Estimates, from a fitted model

# ML-estimated melting point T_m [kelvin]; ML-estimated Debye θ [K]; ML-estimated atomic volume [Å³]; ML-estimated bulk modulus [GPa]
C₀.₉₇B₀.₀₃, 2100, 1700, 6.64, 322
Mg2BrN, 1600, 450, 15.62, 78
PbHI₅, 440, 93, 37.8, 9.7
P4Se9, 590, 160, 26.9, 14.3
Na₁₂Tl₂Sn₅S₂₀P₂, 900, 220, 24.2, 25.3
Gd4Ga12Co, 1400, 310, 18.67, 84
Gd₀.₈₅Fe₀.₁₅S₁.₀₁O₀.₀₁₅, 1900, 270, 22.1, 79
SrLi2 (P63/mmc), 560, 200, 33.0, 12.2
NdAl₃Sn₂ (P6/mmm, No. 191), 1100, 300, 23.2, 67
MgHCl, 870, 370, 16.44, 24.0
ScCo₂Cu, 1300, 380, 13.33, 135
BaCl₃, 830, 210, 27.1, 29.1
TmVNi₁₁, 1600, 400, 12.07, 183
SrCs₂Mg(SbO₄)₂ (P-3m1, No. 164), 1500, 310, 17.24, 57
Ce₂Ga, 1200, 180, 28.2, 40.3
Rb3Dy6PdCl23, 860, 170, 28.0, 21.3